Surrogate-model predictions

crystal & space group & system & method & remark & result \\
\hline
AlN & - & manganese–sulfur complex (Mn_i–S_N) & ML-predicted HSE06 hybrid DFT & - & pairing energy (Fermi energy at mid-gap, positive = bound) -0.36 eV \\
monoclinic HfO2 & No. 14 & oxygen–copper complex (O_i–Cu_i) & surrogate HSE06 hybrid DFT & - & pairing energy ((Cu_i–O_i)^{2+} from Cu_i^{2+} + O_i^{0}, positive = bound) 0.26 eV \\
monoclinic ZrO2 & P21/c & Sr on Zr's site next to interstitial O & ML-HSE06 hybrid DFT & - & pairing energy (neutral pair from neutral constituents, positive = bound) 1.5 eV \\
Si & - & palladium–palladium complex (PdSi–PdSi) & estimated HSE06 hybrid DFT & shallow levels aren't counted & (-/0) defect level above the top of the valence band 0.88 eV \\
4H-SiC & - & V_Si-mediated H_Si diffusion, q = -2 & estimated r2SCAN meta-GGA & - & migration barrier 4.29 eV \\
α-Al2O3 & No. 167 & antimony–molybdenum complex (SbAl–MoAl) & ML-predicted HSE06 hybrid DFT & - & pairing energy ((Mo_Al–Sb_Al)^{5+} from Mo_Al^{3+} + Sb_Al^{2+}, positive = bound) -2.49 eV \\
GaSb & - & V_Ga-mediated Sn_Ga diffusion, q = 0 & ML-estimated r2SCAN meta-GGA & - & migration barrier 1.68 eV \\
ZnO & - & zirconium–silicon complex (ZrZn–SiZn) & ML-estimated HSE06 hybrid DFT & - & pairing energy (Fermi energy at the conduction band edge, positive = bound) -0.87 eV \\
GaN & - & yttrium–fluorine complex (YGa–FN) & surrogate HSE06 hybrid DFT & - & pairing energy (neutral pair from neutral constituents, positive = bound) 0.8 eV \\
monoclinic Ga2O3 & - & arsenic–aluminum complex (AsO–AlGa) & ML-HSE06 hybrid DFT & shallow levels aren't counted & (3+/5+) defect level below the bottom of the conduction band 3.11 eV \\
cubic Y2O3 & - & nitrogen–silver complex (NO–AgY) & surrogate HSE06 hybrid DFT & shallow levels aren't counted & (3+/4+) defect level above the top of the valence band 0.24 eV \\
anatase (TiO2) & - & manganese–magnesium complex (Mn_i–Mg_Ti) & ML-predicted HSE06 hybrid DFT & - & pairing energy ((Mg_Ti–Mn_i)^{-} from Mg_Ti^{2-} + Mn_i^{+}, positive = bound) 0.53 eV \\
HfSiO4 & No. 141 & vacancy–gallium complex (VO–GaHf) & ML-HSE06 hybrid DFT & shallow levels aren't counted & (-/+) defect level above the top of the valence band 3.65 eV \\
hexagonal BN & - & tungsten–selenium complex (WB–SeN) & surrogate HSE06 hybrid DFT & - & pairing energy ((Se_N–W_B)^{4+} from Se_N^{+} + W_B^{3+}, positive = bound) -1.87 eV \\
SiO2 & P3221 & F migration by the vacancy mechanism, α-quartz, on O's site, paired with a vacancy of O, charge +3 & ML-predicted r2SCAN meta-GGA & - & migration barrier 3.33 eV \\
bixbyite In2O3 & Ia-3 & Sb on In's site next to a vacancy of O & estimated HSE06 hybrid DFT & - & pairing energy (neutral pair from neutral constituents, positive = bound) 0.27 eV \\